ScNbO3 [Cmc21], for T = 300 K | ML-DFT (r2SCAN) | lattice thermal conductivity κ_pure of isotopically pure material: 20.8 W/(m K)
SrZnGeSi5As2 [P-3m1] | ML-DFT (r2SCAN) | r2SCAN-BTE orientationally averaged lattice thermal conductivity at room temperature in the isotopically pure limit: 12.4 W/(m K)
Hf2SnO5 [I41/a], temperature: 300 | ML-DFT (r2SCAN) | r2SCAN-BTE orientationally averaged lattice thermal conductivity at room temperature in the isotopically pure limit: 2.07 W/(m K)
CdGaIO6 [P-31c], for T = 300 K | ML-DFT (r2SCAN) | lattice thermal conductivity κ_pure of isotopically pure material: 7.2 W/(m K)